## Sr0.5Pb0.5Zr0.75Sn0.25O3/SrSnO3 heterojunction (substrate: PbSnO3(001))
an ML model of a dielectric-dependent hybrid+SOC results
remark: this method failed a lab check
conduction band offset of SrSnO3 with respect to Sr0.5Pb0.5Zr0.75Sn0.25O3: -1.5 eV

## β-Al1.5Ga0.5O3/β-AlIn0.25Ga0.75O3 on β-Al1.5In0.25Ga0.25O3(010)
an ML model of a dielectric-dependent hybrid+SOC results
remark: this method failed a lab check
conduction band offset of β-AlIn0.25Ga0.75O3 with respect to β-Al1.5Ga0.5O3: -0.9 eV